Crystal; Space group; System; Functional; Isotopically pure lattice thermal conductivity [W/(m K)]
Ba4Mg2Sn2Te5Se5; Cmc21, orthorhombic; temperature: 300 K; ML-r2SCAN+rVV10; 0.6